Within ML-r2SCAN, Mg2Au3Ga2 (Cmmm) is found to have a reflectivity at the bottom of the spectral dip of 70.7 %.
Within ML-r2SCAN, Sc2SiO (P4/mmm) is found to have a reflectivity at the bottom of the spectral dip of 42.4 %.